Surrogate-model predictions

4H-SiC (space group P63mc), Ca on C's site next to Se on C's site by ML-HSE06 (remark: shallow levels aren't counted) -> transition level ε(4+/3+) measured from the VBM 0.07 eV
HfSiO4 (space group I41/amd), Se migration by the interstitial mechanism, zircon-type, charge 0 by ML-predicted HSE06 -> migration barrier 0.52 eV
zinc-blende indium phosphide (space group F-43m), Te(P)-P(In) complex by ML-estimated HSE06 -> binding energy (> 0 is attractive) for Fermi level in the middle of the gap 0.05 eV
wurtzite aluminum nitride (space group P63mc), W(Al)-P(Al) complex by ML-HSE06 (remark: shallow levels aren't counted) -> transition level ε(2+/+) measured from the VBM 3.32 eV
alpha-alumina, O(i)-Li(Al) complex by ML-HSE06 -> binding energy (> 0 is attractive) for (Li(Al)-O(i)) (q = -2) formed from Li(Al) (q = -2) + O(i) (q = 0) 0.63 eV
zinc-blende ZnTe, Co(i)-Zr(Zn) complex by surrogate HSE06 -> binding energy (> 0 is attractive) for (Zr(Zn)-Co(i)) (q = -1) formed from Zr(Zn) (q = 0) + Co(i) (q = -1) 0.42 eV
zinc-blende GaAs (space group F-43m), O on As's site next to O on As's site by ML-predicted HSE06 -> binding energy (> 0 is attractive) for (O(As)-O(As)) (q = +2) formed from O(As) (q = +1) + O(As) (q = +1) 0.16 eV
diamond cubic Si (space group Fd-3m), Ag on Si's site next to Ga on Si's site by estimated HSE06 (remark: shallow levels aren't counted) -> transition level ε(0/−) measured from the VBM 0.66 eV
β-gallium oxide, V(Ga)-Ta(Ga) complex by surrogate HSE06 (remark: shallow levels aren't counted) -> transition level ε(+/0) measured from the VBM 1.34 eV
gallium phosphide (space group F-43m), Mn interstitial migration, zinc-blende, q = +3 by ML-predicted HSE06 -> migration barrier 1.26 eV
monoclinic zirconia, Ge(Zr)-C(Zr) complex by ML-HSE06 -> binding energy (> 0 is attractive) for (C(Zr)-Ge(Zr)) (q = +2) formed from C(Zr) (q = +1) + Ge(Zr) (q = +1) 0.82 eV
molybdenite (molybdenum disulfide) (space group P63/mmc), C(Mo)-As(Mo) complex by ML-predicted HSE06 -> binding energy (> 0 is attractive) for Fermi level at the conduction band minimum -0.44 eV
ferroelectric orthorhombic hafnium oxide, Y(Hf)-Ca(Hf) complex by ML-predicted HSE06 -> binding energy (> 0 is attractive) for (Ca(Hf)-Y(Hf)) (q = -1) formed from Ca(Hf) (q = 0) + Y(Hf) (q = -1) 0.3 eV
B4 zinc oxide, N(O)-F(O) complex by ML-HSE06 -> binding energy (> 0 is attractive) for (F(O)-N(O)) (q = +4) formed from F(O) (q = +1) + N(O) (q = +3) -1.25 eV
beryllium oxide (space group P63mc), In interstitial migration, wurtzite, q = +1 by ML-estimated r2SCAN -> migration barrier 1.06 eV
zinc-blende cadmium telluride (space group F-43m), N(Te)-As(Te) complex by ML-predicted HSE06 -> binding energy (> 0 is attractive) for (As(Te)-N(Te)) (q = 0) formed from As(Te) (q = +1) + N(Te) (q = -1) 0.56 eV